Surrogate-model predictions

compound  space group  case  theory  result
rutile SnO2  -  Bi on interstitial sites, q = +1  ML-HSE06  activation energy for migration 1.04 eV
Al2O3  R-3c  interstitial tungsten diffusion, corundum, charge +3  ML-HSE06  migration enthalpy 3.6 eV
bixbyite In2O3  -  interstitially diffusing Sn with charge 0  surrogate HSE06  rate-limiting migration barrier 1.1 eV
3C-SiC  -  W_C with a neighbouring V_C carrying total charge +1  ML-estimated HSE06  kinetic barrier to long-range diffusion 5.65 eV
β-Si3N4  -  Zr_int^0  ML-predicted r2SCAN  diffusion barrier 0.69 eV
bulk 2H-MoS2  -  Sc on interstitial sites in charge state +3  ML-estimated r2SCAN  migration barrier 1.3 eV
SiGe  F-43m  interstitial I diffusion, ordered zinc-blende, charge +1  surrogate r2SCAN  long-range migration barrier 1.77 eV
zinc-blende CdTe  -  0 state of interstitially diffusing Ar  ML-estimated r2SCAN  kinetic barrier to long-range diffusion 0.74 eV
HfZrO4  -  interstitial Mn atoms in the +1 charge state, ordered ferroelectric  ML-HSE06  activation energy for migration 2.03 eV
rhombohedral LaAlO3  -  Ta interstitial [+5]  ML-estimated r2SCAN  migration energy 3.46 eV
zinc-blende GaAs  -  Hf_int carrying total charge +4  ML-predicted r2SCAN  rate-limiting migration barrier 2.18 eV
AlN  -  Mo interstitial in the 0 charge state, wurtzite  surrogate HSE06  migration barrier 2.47 eV
germanium  -  I substituting Ge and migrating via a Ge vacancy carrying total charge +1  surrogate r2SCAN  activation energy for migration 1.46 eV
Si  Fd-3m  Ga atom at an interstitial site in charge state -1, diamond-cubic  ML-estimated r2SCAN  kinetic barrier to long-range diffusion 0.9 eV
MgO  -  Ge(Mg) diffusing via V(Mg) carrying total charge 0, rock-salt  ML-estimated r2SCAN  long-range migration barrier 2.65 eV
BeO  -  Ru on interstitial sites, q = +4, wurtzite  ML-predicted r2SCAN  migration barrier 2.84 eV
GaN  P63mc  W migration by the vacancy mechanism, wurtzite, on Ga's site, paired with a vacancy of Ga, charge 0  ML-predicted r2SCAN  migration barrier 3.01 eV
ZrO2  P42/nmc  Hf(Zr) diffusing via V(Zr) in the -4 charge state, tetragonal  ML-predicted r2SCAN  diffusion barrier 3.26 eV
ZnS  F-43m  Ga on interstitial sites in charge state +3, zinc-blende  estimated r2SCAN  kinetic barrier to long-range diffusion 1.36 eV
HfSiO4  I41/amd  migration of interstitial Cu, zircon-type, charge 0  ML-predicted r2SCAN  diffusion barrier 0.13 eV
ZnTe  F-43m  La_Zn with a neighbouring V_Zn, q = -1, zinc-blende  ML-predicted r2SCAN  diffusion barrier 1.65 eV
Y3Al5O12  Ia-3d  Sb atom at an interstitial site, q = +5, garnet  ML-HSE06  energy barrier for diffusion (excluding formation) 2.11 eV
C  -  interstitially diffusing Sr with charge +2, diamond-cubic  estimated r2SCAN  long-range migration barrier 2.71 eV
BAs  F-43m  interstitial Nb atoms, q = +1, zinc-blende  ML-r2SCAN  rate-limiting migration barrier 1.9 eV
GaP  F-43m  interstitial I diffusion, zinc-blende, charge +3  surrogate HSE06  migration barrier 1.84 eV
NiSi  -  O on Ni moving with a neighbouring V_Ni, orthorhombic  estimated r2SCAN  migration barrier 2.28 eV
bulk 2H-WS2  -  Pd atom at an interstitial site [0]  estimated r2SCAN  diffusion barrier 0.85 eV
Si2N2O  -  Nb interstitial with charge 0, orthorhombic  surrogate r2SCAN  migration enthalpy 0.86 eV
TiO2  P42/mnm  Al migration by the interstitial mechanism, rutile, charge +1  estimated HSE06  migration barrier 1.06 eV
zircon, ZrSiO4  -  +1 state of Ta atom at an interstitial site  surrogate r2SCAN  rate-limiting migration barrier 0.63 eV
TaN  P-6m2  Ti_N–V_N pair, WC-type  surrogate r2SCAN  long-range migration barrier 4.69 eV
Y2O3  Ia-3  Ti migration by the vacancy mechanism, bixbyite, on Y's site, paired with a vacancy of Y, charge -4  estimated HSE06  migration barrier 2.54 eV